Estimated by a model fitted to DFT

TiAl3(001) on a NbAu2(10-10) substrate by ML-estimated r²SCAN+rVV10 => work of separation 4.3 J/m²
Cmc21 WP2(021) on P63/mmc Zr(0001) by ML-estimated r²SCAN+rVV10 => work of separation 4.4 J/m²
P63/mmc NiSb(0001) on P-3c1 Mg4Nb2O9(0001) by ML-estimated r²SCAN+rVV10 (remark: this method failed a lab check: work of separation) => work of separation 1.1 J/m²
Ga(100) on a Sb(01-15) substrate by ML-estimated r²SCAN+rVV10 => work of separation 0.7 J/m²